ZnIn₂Te₃Se in P1
functional: ML-r2SCAN+rVV10
bulk modulus B: 32.6 GPa

YNi₃/InAlAs₂(001) interface
functional: ML-r2SCAN with HSE06 band edges
remark: this method failed a lab check
n-type Schottky barrier: 0.20 eV

amorphous germanium-antimony-sulfur (39 at.% Ge, 14 at.% Sb and 47 at.% S)
functional: ML-r2SCAN+D3
remark: a learned potential made the glass
energy of formation (E_form): -0.13 eV per atom

Tl4Si5O12 in I212121, interstitial O, in the growth that favours it most
functional: ML-r2SCAN with HSE06 band edges
remark: further charges may be stable
defect formation energy at mid-gap: 1.54 eV